Estimates for ideal, clean interfaces

[estimated r²SCAN+rVV10] Pnma IrSi(101) on Im-3m V(110): interfacial work of separation = 4.9 J/m^2
[estimated r²SCAN+rVV10] orthorhombic LaYO3(110) with a MAX-phase Ti2GaN(0001) overlayer (remark: this method failed a lab check: work of separation): interfacial work of separation = 2.5 J/m^2
[estimated r²SCAN+rVV10] trigonal Ag2BaS2(0001) with an orthorhombic GeSe(001) overlayer: interfacial work of separation = 0.4 J/m^2
[estimated r²SCAN+rVV10] C15 ScNi2(111) with a cubic RuAl(100) overlayer: interfacial work of separation = 4.8 J/m^2